Values estimated by a neural network for materials that may not exist (not calculations).

According to ML-RPBE, the (201) Mg6ScAlAg2 surface in Pnma has a RPBE ΔE_ads(*H) of -0.45 eV.